Surrogate-model predictions

silicon, Sb on Si's site next to interstitial Cr by ML-estimated HSE06 -> binding energy for Sb_Si(+1) + Cr_i(+1) → Sb_Si–Cr_i(+2) -0.36 eV
4H-SiC (space group P63mc), O on the C sublattice immediately neighbouring substitutional Cl on the C site by surrogate HSE06 -> energy lowering upon pairing, Cl_C(+1) + O_C(0) → Cl_C–O_C(+1) 1.3 eV
α-Al2O3 (space group R-3c), carbon substituting for oxygen next to lithium replacing an aluminum atom by estimated HSE06 -> binding energy, neutral complex from neutral partners 5.65 eV
wurtzite GaN (space group P63mc), Re on the Ga sublattice adjacent to F on the N sublattice by ML-HSE06 -> binding energy associated with F_N(0) + Re_Ga(-1) → F_N–Re_Ga(-1) 1.12 eV
zinc-blende InP, nearest-neighbor pair of an iodine atom occupying a phosphorus site and fluorine in place of one phosphorus atom by surrogate HSE06 -> complex binding energy for total charge +2 0.73 eV
α-quartz SiO2, Na atom at an interstitial site next to a Si atom at an interstitial site by ML-predicted HSE06 -> energy lowering upon pairing, Na_i(+1) + Si_i(0) → Na_i–Si_i(+1) 0.65 eV
h-BN (space group P63/mmc), nearest-neighbour configuration of In substituting for B and the B vacancy by ML-HSE06 -> binding energy (positive if they attract) (Fermi level at mid-gap) 2.45 eV
monoclinic HfO2, Ni atom at an interstitial site beside a W atom occupying a Hf site by ML-HSE06 -> binding energy (positive if they attract) (Fermi level at mid-gap) 0.2 eV